Compound; Theory; Remark; Work of separation [J/m²]
Cd(0001)/polar orthorhombic hafnia-type HfO2(110); ML-r²SCAN+rVV10; this method failed a lab check; 0.85
Cr(110) on Hf-ended SrHfO3(101) (orthorhombic perovskite structure); ML-r²SCAN+rVV10; this method failed a lab check; 1.87
Rh(111)/Mo-terminated SrMoO3(001); ML-r²SCAN+rVV10; this method failed a lab check; 2.69
Sn(100)/La2SiO5(100); ML-r²SCAN+rVV10; this method failed a lab check; 0.70
Pt(111)/Mo-terminated Mo2B(001); ML-r²SCAN+rVV10; this method failed a lab check; 5.67
Pt3Sn(111)/Ta2O5(100); ML-r²SCAN+rVV10; this method failed a lab check; 0.83
In(101)/CaSnO3(001); ML-r²SCAN+rVV10; this method failed a lab check; 1.00
Ta(110) on Pt2Si(101) (ThH2 structure); ML-r²SCAN+rVV10; this method failed a lab check; 4.08